Predictions of a model fitted to DFT for materials that may not exist (not simulated directly):

1. hexagonal CaGa₅(213̄2) surface [P6/mmm]: ML-r2SCAN+rVV10 work function 4.00 eV
2. tetragonal Ga₂GeMgSb₄ [I4̄2m]: ML-r2SCAN meta-GGA hole effective mass 0.313 mₑ
3. monoclinic Ni₃PdSi₄ [P2₁/m], Ni–Pd antisite pair, charge: 0: ML-r2SCAN meta-GGA energy cost of swapping two nearby atoms 0.02 eV
4. hexagonal At₂INa₉O₃ [P6₃/mmc]: ML-r2SCAN+rVV10 effective mass of electrons 0.276 mₑ
5. tetragonal BaCe₂CoS₅ [I4/mcm], Co_S center: ML-DD-RSH-CAM (remark: further charges may be stable) (+/0) CTL above the VBM 1.85 eV
6. amorphous Bi64Al36 oxide: ML-r2SCAN+rVV10 (remark: a learned potential made the glass) formation energy -1.98 eV per atom
7. CaCrCu4Pd7 [R-3m]: ML-HSE06 hybrid DFT predicted band-gap energy 0.00 eV
8. Cmcm SrSn(010) on P-3m1 MgBe2N2(10-11): ML-r2SCAN+rVV10 (remark: this method failed a lab check) work of separation 0.44 J/m2
9. trigonal AgPbSbTe₃ [P3m1], V_Sb× center, Sb-rich limit: ML-r2SCAN meta-GGA E_form 0.76 eV
10. orthorhombic AsF₁₂Li₂V [Pbca]: ML-DD-r2SCANH with spin-orbit coupling predicted band-gap energy 8.76 eV
11. tetragonal Mn₂Pt₉Ta [P4/mmm]: ML-r2SCAN meta-GGA predicted band-gap energy 0.00 eV
12. rhombohedral K₄P₂Zn [R3̄m], Zn_P center, in the growth limit that most favours this defect: ML-r2SCAN+rVV10 with HSE06 band edges (remark: further charges may be stable) formation energy (E_F = E_g/2) 1.42 eV
13. Sr9Al2Ga4O18 [C2]: ML-HSE06 hybrid DFT predicted band-gap energy 4.95 eV
14. InGaAs₂/a-Ge₀.₆Sr₀.₄O₁.₆ interface: ML-r2SCAN with hybrid band edges (remark: a learned potential made the glass; this method failed a lab check) electron barrier from InGaAs₂ into Ge₀.₆Sr₀.₄O₁.₆ 1.95 eV
15. orthorhombic Ta₅B₆(010) on orthorhombic LaGaO₃(110): ML-r2SCAN+rVV10 with HSE06 band edges (remark: this method failed a lab check) Schottky barrier to the conduction band 1.91 eV
16. amorphous 64.2CaO·23.5Nb₂O₅·12.3SiO₂: ML-r2SCAN with HSE06's shift (remark: a learned potential made the glass; this method failed a lab check) predicted Tauc gap 4.76 eV
17. monoclinic HO₇P₂Tl [P2₁/c], Tl_P center: ML-HSE06 hybrid DFT (remark: further charges may be stable) acceptor ionization energy (0/-) 1.76 eV
18. monoclinic CF₂MgNiO₃ [C2]: ML-r2SCAN+U effective mass of electrons 23.1 mₑ
19. triclinic Mn₆O₃₆Rb₉V₉W₂ [P1̄]: ML-HSE06, on the structure from r2SCAN+U high-frequency dielectric constant 3.36
20. 4H-SiC/a-Ti₀.₈Al₀.₂O₁.₉ interface: ML-r2SCAN with hybrid band edges (remark: a learned potential made the glass; this method failed a lab check) electron barrier from 4H-SiC into Ti₀.₈Al₀.₂O₁.₉ -0.31 eV
21. amorphous SiO2/HfO2 with an oxide layer of 75% Ca and 25% In: ML-r2SCAN meta-GGA (remark: a learned potential made the glass; this method failed a lab check; the HfO2 is largely crystalline) V_t shift -0.733 V
22. orthorhombic Ba₃Cr₂O₉Sb [Ama2]: ML-r2SCAN+U hole effective mass 6.0 mₑ
23. rhombohedral OS₂Y₄ [R3̄m]: ML-HSE06 hybrid DFT predicted band-gap energy 0.00 eV
24. SnTa/a-Al₂O₃ interface: ML-r2SCAN meta-GGA (remark: a learned potential made the glass) work per unit area to separate the interface without relaxation 0.40 J/m2